Predictions of a model fitted to DFT for known or invented materials (not calculations):

Compound, Space group, Functional, Reflectance in the transparent region below the gap
monoclinic Ba3Al4P6, "P2_1/m, No. 11", ML-DFT-HSE06, 0.219
Mg2SeTe, P1, ML-DFT-HSE06, 0.137
monoclinic Ti2CrAgBMoO12, "C2, No. 5", ML-DFT-r2SCAN, 0.148
tetragonal Ag2MgSiO4, "I-4, No. 82", ML-DFT-HSE06, 0.086
orthorhombic ZrZnF6, "Immm, No. 71", ML-DFT-HSE06, 0.0326
monoclinic Ca4ScO(BO3)3, "Cm, No. 8", ML-DFT-r2SCAN, 0.076
cubic Ho12TiO20, "I23, No. 197", ML-DFT-r2SCAN, 0.111
orthorhombic ZnSnAsP, "Fmmm, No. 69", ML-r²SCAN and r²SCAN+rVV10, 0.309
NbNiGe3CO9, I41/a, ML-r²SCAN+U and HSE06, 0.105
Fr2PbI6, Cmce, ML-r²SCAN and r²SCAN+rVV10, 0.169
monoclinic AgNb(PO4)2, "C2/m, No. 12", ML-DFT-HSE06, 0.075
orthorhombic Ba2PdF6, "Cmce, No. 64", ML-DFT-HSE06, 0.0444
tetragonal Ni2Pb7SO14, "P4/nmm, No. 129", ML-DFT-HSE06, 0.145
rhombohedral SnAs2Se6, "R3, No. 146", ML-DFT-HSE06, 0.235
monoclinic La5Al2Ga3Te6Se9, "C2/c, No. 15", ML-DFT-r2SCAN, 0.230
tetragonal MgSiN2, "I-42d, No. 122", ML-DFT-r2SCAN, 0.119
monoclinic NaCu3F7, "C2/c, No. 15", ML-DFT-HSE06, 0.0441
SiMoO4, I41md, ML-DFT-HSE06, 0.184
orthorhombic CdSnAsP, "I2_12_12_1, No. 24", ML-DFT-r2SCAN, 0.314
rhombohedral LuSeF, "R-3m, No. 166", ML-DFT-r2SCAN, 0.148
monoclinic CrF3·2H2O, "P2_1/c, No. 14", ML-r²SCAN+U and HSE06, 0.0418
CsH, Fm-3m, ML-DFT-HSE06, 0.068
monoclinic Ca2As2O7, "C2/m, No. 12", ML-DFT-HSE06, 0.0624
rhombohedral CaMg3VO5, "R3m, No. 160", ML-DFT-HSE06, 0.097